Estimated by a model fitted to DFT

| crystal | space group | system | method | result |
|---|---|---|---|---|
| baddeleyite (zirconium oxide) | - | Ga–Sc defect pair (GaO–ScZr) | ML-predicted HSE06 | binding energy E_b (positive = bound) for (Ga_O-Sc_Zr)[4+] formed from Ga_O[5+] + Sc_Zr[1−] 1.66 eV |
| sinoite (disilicon dinitride oxide) | - | Fe–P defect pair (FeSi–PN) | ML-HSE06 | binding energy E_b (positive = bound) for Fermi level in the middle of the gap 0.37 eV |
| alpha-quartz germanium oxide | - | Al–Ti defect pair (AlGe–TiGe) | estimated HSE06 | binding energy E_b (positive = bound) for (Al_Ge-Ti_Ge)[1+] formed from Al_Ge[1+] + Ti_Ge[0] 0.34 eV |
| hafnium zirconate | No. 7 | B–K defect pair (B_Hf–Kᵢ), modeled as an ordered alloy | ML-HSE06 | binding energy E_b (positive = bound) for (B_Hf-Kᵢ)[2−] formed from B_Hf[3−] + Kᵢ[1+] 1.7 eV |